Estimates, from a fitted model

For each compound: ML-estimated enthalpy of formation [eV/atom]; ML-estimated shear modulus [GPa]; ML-estimated bulk modulus [GPa]
tetragonal Bi$_{2}$La$_{2}$BaO$_{7}$ (P4$_{2}$/mnm), -2.59 38.5 74
CuI2, -0.23 8.8 18
BaH$_{2}$S$_{2}$, -1.14 10.4 21
Ge$_{0.2}$Sn$_{3.8}$P$_{2.65}$, -0.13 29.5 48
Mo$_{2}$Ho$_{3}$As$_{3}$P$_{4}$, -1.00 69 130
Hg$_{2}$C, 0.75 18.4 54
cubic Cu$_{2}$O$_{4}$Ti (Fd-3m), -1.87 54 130
TbAl2I9, -1.07 5.4 10
HfH$_{4}$, -0.32 59 100
CsSiAl$_{3}$O$_{7}$, -3.25 48.1 80
cubic In$_{5}$Pr$_{3}$O$_{12}$ (Ia-3d), -2.61 62 150
MnN$_{2}$, 0.06 57 100
Rh$_{0.81}$O$_{0.19}$, -0.19 85 240
ORh, -0.70 63 230
ZnBa$_{2}$SO$_{6}$, -2.51 38.0 90
Ga$_{6}$Sb, -0.05 27.6 52
Cu3AuSe2, -0.16 18.4 75
NiMo, -0.06 106 240
Sm4Ti4YBO17, -3.55 78 180
NdK$_{2}$I$_{2}$Cl$_{3}$, -2.14 8.4 17
ZnH$_{2}$, 0.04 15.6 23
Bi$_{2}$Sr$_{4}$O$_{7}$, -2.39 36.0 65
K$_{2}$GeO$_{3}$, -2.08 21.0 47
YAg$_{3}$Se$_{2}$, -0.82 23.0 63